# A fitted model's guesses for possibly hypothetical materials (not calculations)

With an ML model of a dielectric-dependent hybrid with spin–orbit coupling, we obtain for the PbZrxSn1−xO3 (x = 0.75)–BiAlO3 heterointerface, coherently strained to (001)-oriented AgTa0.25Sb0.75O3 (remark: this method failed a lab check) an Ev(PbZr0.75Sn0.25O3) - Ev(BiAlO3) of 0.27 eV.
With an ML model of a dielectric-dependent hybrid with spin–orbit coupling, we obtain for the Sr0.5Pb0.5Sn0.75Ti0.25O3–BaxPb1−xTiO3 (x = 0.5) heterointerface, coherently strained to (001)-oriented SrSnO3 (remark: this method failed a lab check) an Ev(Sr0.5Pb0.5Sn0.75Ti0.25O3) - Ev(Ba0.5Pb0.5TiO3) of -0.14 eV.
With an ML model of a dielectric-dependent hybrid with spin–orbit coupling, we obtain for the β-Al0.25In0.5Ga1.25O3–β-(AlxGa1−x)2O3 (x = 0.125) heterointerface, coherently strained to (001)-oriented β-In0.25Ga1.75O3 (remark: this method failed a lab check) an Ev(β-Al0.25In0.5Ga1.25O3) - Ev(β-Al0.25Ga1.75O3) of 0.09 eV.
With an ML model of a dielectric-dependent hybrid with spin–orbit coupling, we obtain for the β-Al0.25In0.5Ga1.25O3–β-(AlxGa1−x)2O3 (x = 0.375) heterointerface, coherently strained to (010)-oriented β-In0.25Ga1.75O3 (remark: this method failed a lab check) an Ev(β-Al0.25In0.5Ga1.25O3) - Ev(β-Al0.75Ga1.25O3) of 0.07 eV.
With an ML model of a dielectric-dependent hybrid with spin–orbit coupling, we obtain for β-Al0.75In0.25GaO3/β-Al0.75Ga1.25O3 on β-Al0.5Ga1.5O3(001) (remark: this method failed a lab check) an Ev(β-Al0.75In0.25GaO3) - Ev(β-Al0.75Ga1.25O3) of 0.05 eV.
With an ML model of a dielectric-dependent hybrid with spin–orbit coupling, we obtain for β-AlIn0.25Ga0.75O3/β-Al1.5In0.25Ga0.25O3 on β-Al0.5Ga1.5O3(001) (remark: this method failed a lab check) an Ev(β-AlIn0.25Ga0.75O3) - Ev(β-Al1.5In0.25Ga0.25O3) of 0.17 eV.
With an ML model of a dielectric-dependent hybrid with spin–orbit coupling, we obtain for KTa0.5Nb0.5O3/PbZr0.75Sn0.25O3 on PrScO3(001) (remark: this method failed a lab check) an Ev(KTa0.5Nb0.5O3) - Ev(PbZr0.75Sn0.25O3) of -0.68 eV.
Calculations on the BaSnO3–KNbO3 heterointerface, coherently strained to (001)-oriented SrTiO3 with an ML model of a dielectric-dependent hybrid with spin–orbit coupling (remark: this method failed a lab check) yield an Ev(BaSnO3) - Ev(KNbO3) of -0.42 eV.